Machine-learning estimates, not calculations

At the estimated HSE06 level, substitutional Be on the Zr sublattice paired with the Zr vacancy in HfZrO4 (Pc) (an ordered alloy) (remark: shallow levels aren't counted) shows a location of ε(0/-1) above the valence band edge of 1.47 eV. At the estimated HSE06 level, a Ti atom occupying a Si site next to a K interstitial in 4H-SiC (P63mc) shows a binding energy at E_F = the valence band's top of 0.39 eV. At the surrogate HSE06 level, a complex of a Fe atom occupying a Hf site and a Cr interstitial in HfO2 (Pca21) (remark: shallow levels aren't counted) shows a transition level for +2/+1 relative to the VBM of 2.19 eV. At the ML-predicted HSE06 level, substitutional P on the O sublattice beside Mg on the Al site in θ-Al2O3 shows a binding energy (positive if they attract) (Mg_Al(-1) + P_O(0) → Mg_Al–P_O(-1)) of -0.02 eV. According to estimated HSE06, a complex of Be replacing an Al atom and a Nb_Al substitution in wurtzite AlN (P63mc) (remark: shallow levels aren't counted) has a thermodynamic charge transition level (0/-1) from the valence band of 4.4 eV.